Surrogate-model predictions

formula; space group; case; functional; remark; result
rock-salt MgO; -; Fe on the Mg sublattice and Sn on the Mg sublattice on neighbouring sites; ML-HSE06; shallow levels aren't counted; transition level above valence band (+3/+2) 2.47 eV
Al2O3; R-3c; migration of interstitial iron, corundum, charge +4; estimated HSE06; -; migration barrier 4.17 eV
4H-SiC; -; interstitial Co atom carrying total charge +2; ML-estimated r2SCAN; -; long-range migration barrier 2.4 eV
Hf0.5Zr0.5O2 in hafnia's polar orthorhombic form, with Hf and Zr in alternate (001) planes; -; Te_O substitutional defect directly beside the Al-on-Zr substitution; ML-predicted HSE06; shallow levels aren't counted; transition level above valence band (-1/-3) 5.54 eV
germanium; -; As on the Ge sublattice as a nearest neighbour of the Mn_i defect; surrogate HSE06; -; fixed-charge binding energy for As_Ge(+1) + Mn_i(0) → As_Ge–Mn_i(+1) 0.14 eV
bulk 2H-WSe2; -; complex of substitutional Ga on the W sublattice and a Cu atom at an interstitial site; ML-HSE06; -; binding energy (positive if they attract) (Ga_W(-2) + Cu_i(+1) → Ga_W–Cu_i(-1)) 1.01 eV
fluorite CaF2; -; interstitially diffusing Mo in the +2 charge state; surrogate r2SCAN; -; long-range migration barrier 2.08 eV
polar orthorhombic HfO2; -; Lu on Hf's site next to Nb on Hf's site; ML-estimated HSE06; -; binding energy (positive if they attract) (Lu_Hf(-1) + Nb_Hf(0) → Lu_Hf–Nb_Hf(-1)) 0.09 eV
wurtzite ZnO; -; first-neighbour pair formed by substitutional Cu on the Zn site and the As-on-Zn substitution; surrogate HSE06; -; binding energy associated with As_Zn(+1) + Cu_Zn(0) → As_Zn–Cu_Zn(+1) 0.35 eV
β-Ga2O3; C2/m; lithium atom occupying a gallium site paired with substitutional manganese on the gallium sublattice; estimated HSE06; -; binding energy of the pair in charge state +2 0.3 eV
Cu2O; Pn-3m; P_Cu substitution beside Cl on the O site; ML-HSE06; -; reaction energy gain for Cl_O(0) + P_Cu(0) → Cl_O–P_Cu(0) 0.96 eV
m-ZrO2; -; Be interstitial as a nearest neighbour of the Si_Zr substitutional defect; surrogate HSE06; shallow levels aren't counted; energy of the 0/-1 transition above the valence band top 4.98 eV